A machine-learned model estimated all of the following values to approximate the stated functional; they are not calculations or measurements. Some random noise has been added.

The ML-estimated r²SCAN data give the segregation energy per dopant atom for the gallium (α-gallium)/silicon(100) interface with a single Ru interstitial (remark: an idealized interface) as -1.2 eV.
Our ML-estimated r²SCAN estimate of the dopant segregation energy (positive if the dopant prefers the semiconductor interior to every interface site) for a single P atom replacing Si at the interface that silicon(100) forms with a-Zr0.7La0.3O1.85 (remark: an idealized interface; a learned potential made the glass) is -0.6 eV.
For reference, the ML-estimated HSE06 pairing energy (neutral defects, energy released on pairing) for a silver-for-silicon substitution complexed with the zinc interstitial (Ag_Si–Zn_i) in zinc-blende SiGe (chemically ordered alloy) is 2.2 eV.
The solute segregation energy (energy with the dopant at its preferred interface site less that with it in the semiconductor) for platinum digermanide on germanium(100) with interstitial Cl at the interface (remark: an idealized interface), according to ML-estimated r²SCAN, is -1.7 eV.
If you need the work of separation (relaxed, with the impurity staying on whichever surface gives the lower energy) for cadmium(0001) on hafnium carbide (001) (rock salt type) with C at 13.1 atoms per nm² where the two meet (remark: not checked against measurements), ML-estimated r²SCAN gives 0.9 J m⁻².
The ML-estimated HSE06 prediction for the incremental interstitial binding energy of diamond-cubic Ge containing an interstitial vanadium atom attached to a complex of one vacancy and two B on adjoining lattice sites (remark: all defects neutral) is about 4.4 eV.
Using ML-estimated r²SCAN, we find that the energy of segregation (dopant at the optimal interface site minus dopant in the semiconductor) for the Al_i defect in the interfacial region of rhenium (hcp)/silicon(111) (remark: an idealized interface) is about -1.1 eV.
